Properties predicted by machine learning for possibly hypothetical materials (not calculations)

Tl(IO3)3 [R-3] by ML-r2SCAN+rVV10 -> shear modulus 18.2 GPa
Fe4Ru3 [I4/mmm] by ML-r2SCAN -> shear modulus 108 GPa
Sc6In2N5 [P63/mmc] by ML-r2SCAN+rVV10 -> shear modulus 94 GPa
NiTeI4O12 [P2/c] by ML-r2SCAN+U -> shear modulus 28.5 GPa